Rough figures, taken from calculations and perturbed at random

monoclinic HfO2, nearest-neighbor pair of a vacancy on the Hf site and Sn in place of one Hf atom / approximate HSE06 (remark: Sn_Hf–v_Hf(-4) may not be converged; Sn_Hf–v_Hf can rearrange into a lower defect; v_Hf(-4) may not be converged) / energy released by the reaction Sn_Hf(0) + v_Hf(-4) → Sn_Hf–v_Hf(-4) 0.13 eV